Estimates for ideal, clean interfaces

surrogate r2SCAN+rVV10 gives Fm-3m LaBi(100) on P42/nmc ZrO2(101) (remark: this method failed a lab check: work of separation) a work of separation of 0.86 J/m².
surrogate r2SCAN+rVV10 gives a film of orthorhombic BaMgF4(010) on orthorhombic Sr3SiO(001) a work of separation of 0.65 J/m².
surrogate r2SCAN+rVV10 gives a film of Al3Sc(111) on olivine-type BeAl2O4(101) (remark: this method failed a lab check: a work of adhesion's change between two substrates) a work of separation of 1.43 J/m².
surrogate r2SCAN+rVV10 gives a film of cubic ScPt(110) on hexagonal MoP(10-10) a work of separation of 3.11 J/m².
surrogate r2SCAN+rVV10 predicts that a film of cubic RhSi(100) on tetragonal TiAl3(101) has a work of separation of 3.22 J/m².
surrogate r2SCAN+rVV10 gives a film of cubic NaI(110) on rhombohedral KPrTe2(10-14) a work of separation of 0.34 J/m².
surrogate r2SCAN+rVV10 gives a film of hexagonal Ta5N6(0001) on rhombohedral RbLaS2(0001) (remark: this method failed a lab check: work of separation) a work of separation of 0.23 J/m².
surrogate r2SCAN+rVV10 gives a film of orthorhombic CaAg(001) on orthorhombic SiB3(110) (remark: this method failed a lab check: work of separation) a work of separation of 2.28 J/m².
surrogate r2SCAN+rVV10 predicts that a film of hexagonal Dy(10-10) on cubic LaS(100) has a work of separation of 1.28 J/m².
surrogate r2SCAN+rVV10 predicts that a film of orthorhombic Nb2B3(010) on cubic Fe3Si(111) has a work of separation of 5.12 J/m².
surrogate r2SCAN+rVV10 predicts that a film of orthorhombic NiGe(101) on cubic ZrW2(110) has a work of separation of 4.26 J/m².
surrogate r2SCAN+rVV10 gives a film of cubic Pt(111) on tetragonal ZrS(001) a work of separation of 3.15 J/m².
surrogate r2SCAN+rVV10 gives a film of cubic NiSi2(111) on hexagonal ZnS(0001)A (remark: this method failed a lab check: work of separation) a work of separation of 1.19 J/m².
surrogate r2SCAN+rVV10 gives Cmcm YSi(010) on Pm-3m YPd3(110) a work of separation of 3.57 J/m².
surrogate r2SCAN+rVV10 predicts that a film of cubic NdTe(100) on cubic YPtSb(110) (remark: this method failed a lab check: work of separation) has a work of separation of 1.34 J/m².
surrogate r2SCAN+rVV10 gives RuAl(110) on CaCO3(10−14) (calcite structure) (remark: this method failed a lab check: a work of adhesion's change between two substrates) a work of separation of 0.7 J/m².
surrogate r2SCAN+rVV10 predicts that a film of Al(111) on rhombohedral MoB2-type MoB2(01−12) (remark: this method has passed no lab check, and failed one on pairs that react) has a work of separation of 3.03 J/m².
surrogate r2SCAN+rVV10 gives a film of cubic GdSb(100) on tetragonal Ta2Ni(110) a work of separation of 3.13 J/m².
surrogate r2SCAN+rVV10 predicts that a film of rhombohedral MgPdF6(01-12) on tetragonal BaWO4(101) has a work of separation of 0.39 J/m².
surrogate r2SCAN+rVV10 predicts that a film of cubic LaNi2(100) on cubic Pb(100) has a work of separation of 1.82 J/m².
surrogate r2SCAN+rVV10 gives Im-3m V(110) on P-421m BaSe3(100) (remark: this method failed a lab check: work of separation) a work of separation of 3.59 J/m².
surrogate r2SCAN+rVV10 predicts that a film of cubic SmRh(110) on hexagonal NbAu2(10-11) has a work of separation of 3.11 J/m².
surrogate r2SCAN+rVV10 predicts that a film of cubic Cu(110) on cubic CoGa(110) has a work of separation of 3.07 J/m².
surrogate r2SCAN+rVV10 predicts that P63/mmc NiAs(10-11) on C2/c GdNbO4(010) (remark: this method failed a lab check: work of separation) has a work of separation of 0.88 J/m².
surrogate r2SCAN+rVV10 gives a film of monoclinic NbAs2(20-1) on tetragonal CuAl2(110) a work of separation of 2.04 J/m².
surrogate r2SCAN+rVV10 gives a film of tetragonal Cr5B3(101) on cubic LiF(100) (remark: this method failed a lab check: work of separation) a work of separation of 0.65 J/m².
surrogate r2SCAN+rVV10 predicts that a film of monoclinic Pb2O3(10-1) on tetragonal KInTe2(110) has a work of separation of 0.93 J/m².
surrogate r2SCAN+rVV10 gives Pm-3m NdCd(110) on Fm-3m CsH(110) (remark: this method failed a lab check: work of separation) a work of separation of 0.78 J/m².
surrogate r2SCAN+rVV10 predicts that a film of cubic CoSi2(110) on hexagonal ZrNi3(0001) has a work of separation of 4.07 J/m².
surrogate r2SCAN+rVV10 predicts that a film of cubic Cu(100) on orthorhombic FeB(210) has a work of separation of 2.95 J/m².
surrogate r2SCAN+rVV10 predicts that a film of hexagonal Os(0001) on tetragonal TaAs(103) has a work of separation of 3.36 J/m².
surrogate r2SCAN+rVV10 gives P63/mmc Tb(0001) on Cmcm CaTi2O4(021) a work of separation of 3.21 J/m².